formula	symmetry	theory	bulk elastic modulus [GPa]
Ca2RuPdGe2	P-4m2	ML-r2SCAN+rVV10	72